Rough figures, taken from calculations and perturbed at random

1. monoclinic ZrO2, mobile interstitial Sn, q = 0: approximate HSE06 migration barrier (along [1 0 1]) 2.06 eV
2. 4H-SiC (P63mc), vanadium (V, which isn't a vacancy) on Si's site next to interstitial C: approximate hybrid DFT (HSE06) transition level above valence band (+1/0) 0.94 eV